| Compound | Symmetry | Theory | G [GPa] |
|---|---|---|---|
| Ba₂TiO₃(TeO₃) | R3 | ML-r²SCAN | 23.5 |